Surrogate-model predictions

1. zinc-blende ZnTe [F-43m], migration of the Cu_{Zn}–V_{Zn} pair, charge state -2: ML-DFT-r2SCAN migration barrier 1.27 eV